CuIr2Na2S7Sb in I-4m2, no. 119 was studied in ML-DFT-r2SCAN (remark: without LO-TO splitting), where its highest phonon wavenumber at q = 0 (without LO–TO splitting) equals 380 1/cm.